Estimates, from a fitted model

Columns: ML-estimated melting point [K]; ML-estimated thermal conductivity [W/(m K)]; ML-estimated formation enthalpy [eV per atom]
Rb2CuHBr5 601 0.69 -1.20
Ge2Ir [Pmmn] 1386 17 -0.30
C6Se2Br4 577 2.4 0.24
MnI3 (manganese triiodide) 716 1.0 -0.61
La3In3Bi2S8 1297 0.8 -1.39
Gd26Sn9Ru8 1429 2.2 -0.63
Tl1.05K0.95 669 1.6 -0.21
Cu2S6Fe2Ge 1165 3.1 -0.51
Tl6Ge5As6Se22 672 0.54 -0.28
K2CdGeS4 1104 1.1 -1.04
Mg6Se5Cl2 1454 2.2 -1.65
Ga4NiO7 2017 7.7 -2.10
SmSn2Au 1328 18 -0.68
In2O (indium suboxide) 855 14 -0.89
NaCa3Y6HS13 1684 1.5 -2.22
Cd0.986Sb0.2461Se0.755Bi0.013 1237 2.2 -0.52
Mn7Sn2 1269 3.6 -0.05
LaLu2 1537 10 -0.09
Ti3Mn 1579 12 -0.12
Ni2O 1466 24 -0.62
HoSbSBr4 727 0.56 -1.38
Tl2Ti(AsSe3)2 742 0.48 -0.50
FBr 250 1.3 -0.58